- Cr (space group P6/mmm, no. 191), isolated Te impurity: ML-r2SCAN E_sol relative to the pure solute element 1.95 eV